Rough figures, taken from calculations and perturbed at random

Within approximate HSE06, an empty Ga lattice site immediately neighbouring Ge occupying one Ga site in wurtzite GaN is found to have a binding energy (positive if they attract) (Ge_Ga(+1) + v_Ga(-2) → Ge_Ga–v_Ga(-1)) of 1.14 eV.
Within approximate HSE06, a silicon atom occupying a hafnium site beside lanthanum replacing a hafnium atom in HfO2 (space group Pca21) (remark: some electrons of La_Hf–Si_Hf(-3) may be the host's own) is found to have a fixed-charge binding energy for La_Hf(-1) + Si_Hf(-2) → La_Hf–Si_Hf(-3) of -0.09 eV.